A fitted model's guesses for materials that may not exist (not first-principles results):

[ML-DFT (r2SCAN)] Rh5WIr6 in Cmmm: current spin polarization = -4 %
[ML-r²SCAN+rVV10] NaGaSe2 in I-4m2: F_vib including zero-point energy at 50 K = 25.6 meV atom⁻¹